Estimates from a network trained on simulations for known or invented materials

When GaS₃ (space group P4̄2₁m, no. 113) is calculated with ML-r2SCAN and r2SCAN+rVV10, the normal-incidence reflectivity from ε∞ is 0.16.
When Cl₆MgNi₂ (space group P4₂/mnm, no. 136) is calculated with ML-HSE06, the normal-incidence reflectivity from ε∞ is 0.08.
When AsHgMgPSr (space group Cmc2₁, no. 36) is calculated with ML-HSE06, the normal-incidence reflectivity from ε∞ is 0.26.
We ran ML-r2SCAN+U and HSE06 on CaGe₂O₆Zn (space group I4̄2d, no. 122) and found that its normal-incidence reflectivity from ε∞ is 0.08.
When CuNiO₄Sn (space group Imma, no. 74) is calculated with ML-HSE06, the normal-incidence reflectivity from ε∞ is 0.13.
When AsLa₃O₇ (space group P1̄, no. 2) is calculated with ML-r²SCAN, the normal-incidence reflectivity from ε∞ is 0.12.
We ran ML-r2SCAN+U+rVV10 and HSE06 on GeI₆Rb₂ (space group Fm3̄m, no. 225) and found that its normal-incidence reflectivity from ε∞ is 0.15.
We ran ML-r2SCAN and r2SCAN+rVV10 on Br₂K₂RbS₄ (space group Pnma, no. 62) and found that its normal-incidence reflectivity from ε∞ is 0.09.
We ran ML-r²SCAN on MoO₆Te (space group P2₁, no. 4) and found that its normal-incidence reflectivity from ε∞ is 0.15.
When stannite Ag₂CoS₄Sn is calculated with ML-r2SCAN and PBEsol+U, the normal-incidence reflectivity from ε∞ is 0.25.
When BaO₅Ru (space group R3̄c, no. 167) is calculated with ML-HSE06, the normal-incidence reflectivity from ε∞ is 0.11.
We ran ML-HSE06 on AgBaF₆Zn (space group C2, no. 5) and found that its normal-incidence reflectivity from ε∞ is 0.044.
When BaCu₂GeS₅Si (space group I222, no. 23) is calculated with ML-r²SCAN, the normal-incidence reflectivity from ε∞ is 0.18.
When O₁₆Sn₆TiZr (space group I4̄2m, no. 121) is calculated with ML-r²SCAN, the normal-incidence reflectivity from ε∞ is 0.13.
When BaPaRbSe₄ (space group I4mm, no. 107) is calculated with ML-r2SCAN and r2SCAN+rVV10, the normal-incidence reflectivity from ε∞ is 0.17.
We ran ML-HSE06 on AlGaP₂S₆Se₂ (space group P1, no. 1) and found that its normal-incidence reflectivity from ε∞ is 0.14.